Surrogate-model predictions

P6/mmm AlB2(10-11) on I4/mmm Cs2HgO2(101)
functional: ML-estimated r2SCAN+rVV10
remark: this method failed a lab check: work of separation
ideal work of separation: 0.3 J m-2

cubic FeNi3(110) deposited on hexagonal zinc(0001)
functional: ML-estimated r2SCAN+rVV10
ideal work of separation: 3.4 J m-2

nickel(111) coating on dimolybdenum nitride (100)
functional: ML-estimated r2SCAN+rVV10
remark: this method has passed no lab check, and failed one on pairs that react
ideal work of separation: 3.8 J m-2

zirconium(0001) coating on beryllium aluminate (101)
functional: ML-estimated r2SCAN+rVV10
remark: this method failed a lab check: a work of adhesion's change between two substrates
ideal work of separation: 2.3 J m-2